## R-3m YOF(0001) on Pnma SnS(100)
ML-r2SCAN+rVV10 with HSE06 band edges results
VBO (YOF − SnS): -2.86 eV

## Pnma Rb2ZnCl4(001) on Pna21 ZnSnN2(010)
ML-r2SCAN+rVV10 with HSE06 band edges results
VBO (Rb2ZnCl4 − ZnSnN2): -2.61 eV

## Mg3P2 (110) with a tetragonal PbTiO3 (100) overlayer
ML-r2SCAN+rVV10 with HSE06 band edges results
VBO (PbTiO3 − Mg3P2): -1.64 eV

## SeO2 (100) with a RbAu (110) overlayer
ML-r2SCAN+rVV10 with HSE06 band edges results
VBO (RbAu − SeO2): 3.92 eV

## InVO4 (011) with a Sr2TiO4 (110) overlayer
ML-r2SCAN+rVV10 with HSE06 band edges results
VBO (Sr2TiO4 − InVO4): 1.29 eV

## GaF3 (01-12) with a ZnSiN2 (100) overlayer
ML-r2SCAN+rVV10 with HSE06 band edges results
VBO (ZnSiN2 − GaF3): 3.71 eV

## Rb2PtCl6 (111) with a Li3P (0001) overlayer
ML-r2SCAN+rVV10 with HSE06 band edges results
VBO (Li3P − Rb2PtCl6): 2.04 eV

## Ge (111) with a BaF2 (110) overlayer
ML-r2SCAN+rVV10 with HSE06 band edges results
VBO (BaF2 − Ge): -5.34 eV

## rhombohedral GeTe (11-20) with a ScAlN2 (010) [wurtzite (10-10)] overlayer
ML-r2SCAN+rVV10 with HSE06 band edges results
VBO (ScAlN2 − GeTe): -2.21 eV

## CdZnTe2 (100) [zincblende (110)] with an AlGaAs2 (100) [zincblende (110)] overlayer
ML-r2SCAN+rVV10 with HSE06 band edges results
VBO (AlGaAs2 − CdZnTe2): 0.07 eV

## CaZnF4 (101) with a cubic GaN (110) overlayer
ML-r2SCAN+rVV10 with HSE06 band edges results
VBO (GaN − CaZnF4): 3.50 eV

## PbS (100) with a trigonal Si3N4 (10-10) overlayer
ML-r2SCAN+rVV10 with HSE06 band edges results
VBO (Si3N4 − PbS): -1.80 eV

## RbLuO2 (0001) with a Sb2Te2Se (0001) overlayer
ML-r2SCAN+rVV10 with HSE06 band edges results
VBO (Sb2Te2Se − RbLuO2): 0.15 eV

## ZnO (11-20) with a ZnIn2Se4 (001) overlayer, lattice match 3
ML-r2SCAN+rVV10 with HSE06 band edges results
VBO (ZnIn2Se4 − ZnO): 1.01 eV

## AgYTe2 (001) with a Si (111) overlayer
ML-r2SCAN+rVV10 with HSE06 band edges results
VBO (Si − AgYTe2): 0.32 eV

## PbO (100) with a hexagonal CuI (0001)A overlayer
ML-r2SCAN+rVV10 with HSE06 band edges results
VBO (CuI − PbO): 0.83 eV